Estimates for ideal, clean interfaces

an I$\bar{4}$2d ZnCN$_2$ (110)/P4/nmm TmOI (001) junction was studied in ML-r2SCAN+rVV10, where its work of separation equals 0.23 J/m².

Within ML-r2SCAN+rVV10, the Sn (100)/tungsten carbide-structured MoC (10$\bar{1}$0) interface (remark: this method has passed no lab check, and failed one on pairs that react) is found to have a work of separation of 1.97 J/m².

Within ML-r2SCAN+rVV10, a P6$_3$/mmc Dy (10$\bar{1}$0)/P4$_2$/mnm TiO$_2$ (100) junction (remark: this method failed a lab check: work of separation) is found to have a work of separation of 2.66 J/m².

a P6$_3$/mmc Tl (10$\bar{1}$0)/Pnma MoO$_3$ (100) junction was studied in ML-r2SCAN+rVV10 (remark: this method failed a lab check: work of separation), where its work of separation equals 0.73 J/m².

a F$\bar{4}$3m SiC (110)/R$\bar{3}$m Sb$_2$Te$_3$ (0001) junction was studied in ML-r2SCAN+rVV10, where its work of separation equals 0.8 J/m².

Pmmn RuB2(001) on R-3m RbPrSe2(10-14) was studied in ML-r2SCAN+rVV10 (remark: this method failed a lab check: work of separation), where its work of separation equals 1.6 J/m².

Within ML-r2SCAN+rVV10, the Cd (0001)/monazite-structured LaPO$_4$ (010) interface (remark: this method failed a lab check: a work of adhesion's change between two substrates) is found to have a work of separation of 0.35 J/m².

Within ML-r2SCAN+rVV10, a P6$_3$/mmc VP (10$\bar{1}$0)/I4/m Nb$_5$Se$_4$ (110) junction is found to have a work of separation of 1.12 J/m².

a P6$_3$/mmc Ti$_2$AlC (0001)/Fm$\bar{3}$m K$_2$Te (111) junction was studied in ML-r2SCAN+rVV10 (remark: this method failed a lab check: work of separation), where its work of separation equals 0.93 J/m².

Within ML-r2SCAN+rVV10, P6/mmm YbSi2(10-11) on R-3m SrCN2(01-12) (remark: this method failed a lab check: work of separation) is found to have a work of separation of 1 J/m².

Within ML-r2SCAN+rVV10, Fm-3m ScSb(100) on Cmcm CrB(111) is found to have a work of separation of 2.08 J/m².

Within ML-r2SCAN+rVV10, a P6/mmm YSi$_2$ (11$\bar{2}$0)/P4/mmm FePd (101) junction is found to have a work of separation of 2.74 J/m².

an I4$_1$/amd Mo$_2$N (001)/P6$_3$/mmc Sr (10$\bar{1}$0) junction was studied in ML-r2SCAN+rVV10, where its work of separation equals 1.73 J/m².

a Cmc2$_1$ BaZnF$_4$ (010)/C2/m SrBi$_2$O$_4$ (100) junction was studied in ML-r2SCAN+rVV10, where its work of separation equals 0.45 J/m².

Zr(0001) on Bi2O3(−101) (bismite structure) was studied in ML-r2SCAN+rVV10 (remark: this method failed a lab check: a work of adhesion's change between two substrates), where its work of separation equals 4.05 J/m².

Within ML-r2SCAN+rVV10, a Pm$\bar{3}$m CsAu (110)/P$\bar{6}$2m SrAs (10$\bar{1}$0) junction is found to have a work of separation of 0.71 J/m².

a Fm$\bar{3}$m Al (100)/Fm$\bar{3}$m La (111) junction was studied in ML-r2SCAN+rVV10, where its work of separation equals 2.27 J/m².

a Cmcm CaAg (001)/R$\bar{3}$m Ca$_2$AsI (0001) junction was studied in ML-r2SCAN+rVV10 (remark: this method failed a lab check: work of separation), where its work of separation equals 0.36 J/m².

Within ML-r2SCAN+rVV10, a C2/c Cu$_6$Sn$_5$ (100)/Pm$\bar{3}$m LaMg (100) junction is found to have a work of separation of 2.28 J/m².

I4/m Nb5Se4(100) on Cmcm Nb2B3(010) was studied in ML-r2SCAN+rVV10, where its work of separation equals 1.91 J/m².

Within ML-r2SCAN+rVV10, a P6$_3$/mmc ScAl$_3$C$_3$ (0001)/P$\bar{6}$m2 GaSe (0001) junction is found to have a work of separation of 0.88 J/m².

an Im$\bar{3}$m Li (110)/P6$_3$/mmc Tb (10$\bar{1}$1) junction was studied in ML-r2SCAN+rVV10, where its work of separation equals 1.33 J/m².

Within ML-r2SCAN+rVV10, a C2/m Ni$_3$Sn$_4$ (100)/P6$_3$/mmc NbSe$_2$ (0001) junction is found to have a work of separation of 1.49 J/m².

a P$\bar{3}$m1 PtTe$_2$ (0001)/P6$_3$/mmc Re (0001) junction was studied in ML-r2SCAN+rVV10, where its work of separation equals 1.96 J/m².